Estimates for ideal, clean interfaces

When the PtTe(0001)/ThIr5(0001) interface is calculated with surrogate r2SCAN+rVV10, the W_sep is 2.3 J/m^2.